A fitted model's guesses (not calculations).

compound	method	remark	W_sep [J m⁻²]
Y2SiO5(001)/CuZn(110) interface	ML-r2SCAN+rVV10	this method failed a lab check	0.93
CoSi2(110)/Pd(111) interface	ML-r2SCAN+rVV10	this method failed a lab check	4.32
Ti-terminated Ti5Si3(10−11)/Al3Sc(111) interface	ML-r2SCAN+rVV10	this method failed a lab check	2.82
Mo-terminated MoC(0001)/Zn(0001) interface	ML-r2SCAN+rVV10	this method failed a lab check	3.10
Tl(0001) on LaOBr(001) (matlockite structure)	ML-r2SCAN+rVV10	this method failed a lab check	0.26
K-terminated KMgF3(001)/Co(0001) interface	ML-r2SCAN+rVV10	this method failed a lab check	0.32
VN(110)/Cu(111) interface	ML-r2SCAN+rVV10	this method failed a lab check	2.84
Zn(0001) on Nb2C(01−11) (anti-CdI2 structure)	ML-r2SCAN+rVV10	this method failed a lab check	2.55
B-terminated Ta2B(001)/CuPd(110) interface	ML-r2SCAN+rVV10	this method failed a lab check	4.17
Pd(111) on LiTaO3(11−20) (lithium niobate structure)	ML-r2SCAN+rVV10	this method failed a lab check	1.26
Ta(110) on SrO(110) (rock salt structure)	ML-r2SCAN+rVV10	this method failed a lab check	1.95
Bi2O3(−101)/NiAl(110) interface	ML-r2SCAN+rVV10	this method failed a lab check	1.03
Sn(100) on Ni2Si(101) (Co2Si structure)	ML-r2SCAN+rVV10	this method failed a lab check	2.17
C54-type TiSi2(010)/Pd(111) interface	ML-r2SCAN+rVV10	this method failed a lab check	4.34
Al(111) on AlF3(11−20) (rhombohedral trifluoride structure)	ML-r2SCAN+rVV10	this method failed a lab check	0.23
B-terminated W2B(001)/Cd(0001) interface	ML-r2SCAN+rVV10	this method failed a lab check	1.62
N-terminated tungsten carbide-type TaN(10−12)/La(111) interface	ML-r2SCAN+rVV10	this method failed a lab check	3.04
MoN(10−11)/Pt(111) interface	ML-r2SCAN+rVV10	this method failed a lab check	3.76
MgF2(110)/Tl(0001) interface	ML-r2SCAN+rVV10	this method failed a lab check	0.36
LaGaO3(010)/Pd(111) interface	ML-r2SCAN+rVV10	this method failed a lab check	1.97
Ti-terminated Ti5Si3(0001)/Bi(0001) interface	ML-r2SCAN+rVV10	this method failed a lab check	1.72
MoB2(10−14)/Cd(0001) interface	ML-r2SCAN+rVV10	this method failed a lab check	1.77
Au(001) on Ga-ended Ti2GaC(0001) (211 MAX structure)	ML-r2SCAN+rVV10	this method failed a lab check	2.76
Hf-terminated SrHfO3(010)/Sb(0001) interface	ML-r2SCAN+rVV10	this method failed a lab check	0.43
C49-type TiSi2(111)/Ti(0001) interface	ML-r2SCAN+rVV10	this method failed a lab check	4.20
SrMoO4(001)/In(101) interface	ML-r2SCAN+rVV10	this method failed a lab check	0.37
HfSi(210)/Au(001) interface	ML-r2SCAN+rVV10	this method failed a lab check	2.82
Pt(111) on YAlO3(100) (orthorhombic perovskite structure)	ML-r2SCAN+rVV10	this method failed a lab check	1.41
B-terminated Mo2B(001)/Cu(111) interface	ML-r2SCAN+rVV10	this method failed a lab check	3.60
Nb(110) on BeO(11−20) (wurtzite structure)	ML-r2SCAN+rVV10	this method failed a lab check	1.13
Y2Si2O7(110)/Cd(0001) interface	ML-r2SCAN+rVV10	this method failed a lab check	0.55
GaN(10−10)/Zn(0001) interface	ML-r2SCAN+rVV10	this method failed a lab check	1.30